Estimates for ideal, clean interfaces

{"formula": "Cr₃C(011)/Ti₂O(0001) interface", "xc": "estimated r2SCAN+rVV10", "work of separation per unit area [J m-2]": 5.46}
{"formula": "Co₂B(211)/DyH₂(111) interface", "xc": "estimated r2SCAN+rVV10", "work of separation per unit area [J m-2]": 2.65}
{"formula": "Ni₃Sn₄(100)/HfB₂(101̄1) interface", "xc": "estimated r2SCAN+rVV10", "work of separation per unit area [J m-2]": 3.19}
{"formula": "IrGe₄(101̄1)/cubic La(111) interface", "xc": "estimated r2SCAN+rVV10", "work of separation per unit area [J m-2]": 2.77}
{"formula": "CaPdF₆(011̄2)/InGaO₃(0001) interface", "xc": "estimated r2SCAN+rVV10", "work of separation per unit area [J m-2]": 0.92}
{"formula": "RbAu(110)/CaZrO₃(100) interface", "xc": "estimated r2SCAN+rVV10", "work of separation per unit area [J m-2]": 0.92}
{"formula": "GaP(110)/Cs₂PbCl₆(110) interface", "xc": "estimated r2SCAN+rVV10", "work of separation per unit area [J m-2]": 0.51}
{"formula": "Ta(110) on HfN(001) (rock salt structure)", "xc": "estimated r2SCAN+rVV10", "remark": "this method has passed no lab check, and failed one on pairs that react", "interface separation energy [J m-2]": 3.58}
{"formula": "Rh(111) coating on B₂O₃(011̄1)", "xc": "estimated r2SCAN+rVV10", "remark": "this method failed a lab check: a work of adhesion's change between two substrates", "interface separation energy [J m-2]": 0.48}
{"formula": "Cr(110) coating on BeAl₂O₄(100)", "xc": "estimated r2SCAN+rVV10", "remark": "this method failed a lab check: a work of adhesion's change between two substrates", "interface separation energy [J m-2]": 1.78}
{"formula": "Y₄C₅(010)/LaTe(100) interface", "xc": "estimated r2SCAN+rVV10", "work of separation per unit area [J m-2]": 1.7}
{"formula": "AlTi₄N₃(0001)/Ni₃C(011̄2) interface", "xc": "estimated r2SCAN+rVV10", "work of separation per unit area [J m-2]": 5.22}